Formula, Symmetry, System, Theory, Remark, Result
AlNi₁₂Ag₃, "P4/mmm, no. 123", -, ML-r²SCAN, -, plasma frequency ωp 4.76 eV
Gd₂GeB₂O₈, "Pbcn, no. 60", -, ML-r²SCAN, without LO-TO splitting, highest-frequency Γ mode without LO–TO splitting 1128 cm-1
Cs₃InBr₆, "P4₂/m, no. 84", -, ML-r2SCAN+rVV10, -, formation energy -1.70 eV per atom
CsRbGd₂Te₄, "P6̄m2, no. 187", at 300 K, ML-r2SCAN+rVV10, -, isotopically pure lattice thermal conductivity 1.80 W m⁻¹ K⁻¹
non-crystalline ZnInSiGaOx (Zn:In:Si:Ga = 54:18:16:12), -, -, ML-r2SCAN+rVV10, a learned potential made the glass, density 5.20 g cm⁻³
non-crystalline InSnMgWOx (In:Sn:Mg:W = 69:17:7:7), -, -, ML-r²SCAN, a learned potential made the glass, zero-frequency dielectric constant 16.4
W₂OF₈, "P1, no. 1", -, ML-r2SCAN+U+rVV10 and HSE06, -, static dielectric constant 6.50
C₁₁H₂₁NO₇, "P2₁, no. 4", O self-interstitial (Oᵢ), ML-r2SCAN with HSE06 band edges, further charges may be stable, donor level (+/0) above Ev 0.81 eV